Values estimated by a neural network for possibly hypothetical materials (not simulated directly):

Calculations on LiMgHo₂ (221) [Fm-3m] with ML-DFT-r2SCAN yield an E_surf of 1.0 J/m^2. Calculations on the (01-15) surface of LiInGeSi4As2 [R3m] with ML-r²SCAN+rVV10 yield an E_surf of 1.0 J/m^2. Calculations on Gd₄Si₂Cl₅ (100) [Cmc2₁] with ML-DFT-r2SCAN yield an E_surf of 0.2 J/m^2. Calculations on the (10-14) surface of Li2InAl [R-3m] with ML-DFT-r2SCAN yield an E_surf of 0.6 J/m^2.